Predictions of a model fitted to DFT for known or invented materials (not calculations):

| crystal | space group | method | mean imaginary part of the interband dielectric function from 800 to 2500 nm |
|---|---|---|---|
| ScLa4Ga | C2/m | ML-DFT-r2SCAN | 55.3 |